Rough figures, taken from calculations and perturbed at random

Al substituting for La complexed with Al substituting for La in hexagonal lanthanum(III) oxide was studied in approximate HSE06 hybrid DFT, where its binding energy of the complex (Al_La^0 + Al_La^0 → (Al_La–Al_La)^0, energy released on pairing) equals -0.05 eV.

Within approximate HSE06 hybrid DFT, Zr substituting for Si complexed with Na at an interstitial site in quartz (silicon dioxide) in #154 is found to have a binding energy of the complex (Zr_Si^0 + Na_i^+ → (Zr_Si–Na_i)^+, energy released on pairing) of 0.47 eV.

N substituting for O complexed with N substituting for O in monoclinic zirconium oxide in #14 was studied in approximate HSE06 hybrid DFT, where its E(2+/+) - E_VBM equals 2.28 eV.

Within approximate HSE06 hybrid DFT, Zr on Hf's site in monoclinic HfO2 in P21/c is found to have an E(0/-) - E_VBM of 5.73 eV.

Within approximate HSE06 hybrid DFT, Ga on Zn's site next to Na on Zn's site in wurtzite ZnO in P63mc (remark: a level of Na_Zn may be missing) is found to have a binding energy of the complex (neutral pair from neutral constituents, energy released on pairing) of 3.12 eV.

Within approximate HSE06 hybrid DFT, Si on Al's site next to Zn on Al's site in wurtzite AlN in P63mc is found to have a binding energy of the complex (Si_Al^+ + Zn_Al^0 → (Si_Al–Zn_Al)^+, energy released on pairing) of 0.8 eV.

Within approximate r2SCAN meta-GGA, migration of the Be interstitial in tetragonal stannous oxide (+2 charge state) is found to have a migration energy for two-dimensional diffusion in the (0 0 1) plane of 0.52 eV.

N on As's site next to a vacancy of As in zinc-blende GaAs in F-43m was studied in approximate HSE06 hybrid DFT (remark: N_As–v_As can rearrange into a lower defect; v_As can rearrange into a lower defect), where its binding energy of the complex (Fermi level at the conduction band minimum, energy released on pairing) equals 0.1 eV.

Mg on B's site next to a vacancy of B in BN in F-43m was studied in approximate HSE06 hybrid DFT (remark: Mg_B–v_B can rearrange into a lower defect), where its binding energy of the complex (Mg_B^- + Va_B^- → (Mg_B–Va_B)^2-, energy released on pairing) equals 0.15 eV.

Ga on Si's site next to Mg on Si's site in 4H-SiC in P63mc was studied in approximate HSE06 hybrid DFT, where its E(2-/3-) - E_VBM equals 1.94 eV.

Ca substituting for Al complexed with Si substituting for Al in corundum (aluminium oxide) was studied in approximate HSE06 hybrid DFT (remark: some electrons of Ca_Al–Si_Al(-4) may be the host's own; the host may rearrange around Ca_Al–Si_Al(-4)), where its E(2-/4-) - E_VBM equals 8.22 eV.

A vacancy of Ga next to interstitial H in wurtzite GaN in P63mc was studied in approximate HSE06 hybrid DFT, where its binding energy of the complex (Va_Ga^3- + H_i^+ → (Va_Ga–H_i)^2-, energy released on pairing) equals 4.6 eV.

Within approximate HSE06 hybrid DFT, a Mg substitutional complexed with an O substitutional in diamond (carbon) is found to have a binding energy of the complex (Fermi level at the conduction band minimum, energy released on pairing) of 3.13 eV.

Ga substituting for Mg complexed with Ga substituting for Mg in rock-salt magnesia was studied in approximate HSE06 hybrid DFT, where its binding energy of the complex (Ga_Mg^- + Ga_Mg^+ → (Ga_Mg–Ga_Mg)^0, energy released on pairing) equals 0.78 eV.

Within approximate HSE06 hybrid DFT, Al substituting for Ga complexed with C substituting for O in beta-gallia (remark: Al_Ga–C_O(+2) has rearranged away from the named sites; the host may rearrange around Al_Ga–C_O(+2)) is found to have an E(2+/0) - E_VBM of 2.54 eV.

Within approximate HSE06 hybrid DFT, Cl substituting for S complexed with a vacant Zn site in sphalerite (zinc(II) sulfide) (remark: the host may rearrange around Cl_S–v_Zn(+1)) is found to have a binding energy of the complex (Cl_S^+ + Va_Zn^0 → (Cl_S–Va_Zn)^+, energy released on pairing) of 0.43 eV.

Within approximate HSE06 hybrid DFT, an Au substitutional complexed with a P substitutional in diamond cubic elemental silicon in #227 is found to have a binding energy of the complex (Au_Si^- + P_Si^+ → (Au_Si–P_Si)^0, energy released on pairing) of 1.11 eV.

Within approximate HSE06 hybrid DFT, O on S's site next to Ta on W's site in 2H-WS2 in P63/mmc is found to have a binding energy of the complex (Fermi level at the conduction band minimum, energy released on pairing) of 0.37 eV.

Cd substituting for Ga complexed with Cd substituting for Ga in 3C-gallium(III) phosphide was studied in approximate HSE06 hybrid DFT, where its binding energy of the complex (Fermi level at the valence band maximum, energy released on pairing) equals 0.34 eV.

N substituting for O complexed with N substituting for O in anatase titania in #141 was studied in approximate HSE06 hybrid DFT (remark: N_O–N_O(+8) has rearranged away from the named sites; N_O–N_O(+8) may not be converged; N_O–N_O(+6) may not be converged; a level of N_O–N_O may be missing), where its E(8+/6+) - E_VBM equals 1.19 eV.

Be substituting for In complexed with Be substituting for In in ZB indium(III) phosphide was studied in approximate HSE06 hybrid DFT (remark: the host may rearrange around Be_In–Be_In(0)), where its binding energy of the complex (neutral pair from neutral constituents, energy released on pairing) equals 0.11 eV.

N on O's site next to a vacancy of O in ZrSiO4 in I41/amd was studied in approximate HSE06 hybrid DFT, where its binding energy of the complex (neutral pair from neutral constituents, energy released on pairing) equals 1.26 eV.

Si substituting for Sb complexed with Te substituting for Sb in cubic gallium(III) antimonide was studied in approximate HSE06 hybrid DFT, where its binding energy of the complex (neutral pair from neutral constituents, energy released on pairing) equals 1.27 eV.

Migration of the Ti interstitial in α-quartz germanium oxide (+4 charge state) was studied in approximate r2SCAN meta-GGA, where its barrier to migration in the [0 0 1] direction equals 0.93 eV.